At the ML-r2SCAN+rVV10 level, K2AgAuCl6 (I4/mmm) shows a formation energy per atom of -1.3 eV per atom. According to ML-r2SCAN+rVV10, amorphous La63Si37 oxynitride with 35% N (remark: a learned potential made the glass) has an elastic modulus (E) of 87 GPa. According to an ML model of a dielectric-dependent hybrid+SOC, the LaAl0.5Lu0.5O3/SrZr0.75Hf0.25O3 interface on PrScO3(001) (remark: this method failed a lab check) has a valence band offset ΔE_v (positive if lower in the second layer) of 0.7 eV. At the ML-r2SCAN+rVV10 level, tetragonal Ta2B(001) on tetragonal Ca3BN3(110) (remark: this method failed a lab check) shows an interface separation energy of 2.2 J m⁻². According to ML-HSE06, TaGe4Mo4P4O29 (P-31m) has a high-frequency dielectric constant ε_∞ of 3.9. At the ML-HSE06 level, the (001) Fe2HfO5 surface (Cmcm) (from the bulk band edges) shows a valence band maximum below the vacuum level of 6.4 eV. According to ML-r2SCAN, melt-quenched amorphous Ge0.14Sb0.04Te0.82 (remark: a learned potential made the glass) has a static relative permittivity of 33. At the ML-r2SCAN level, Cu with Br in solid solution (700 K) shows a free energy of grain boundary segregation of -1.1 eV.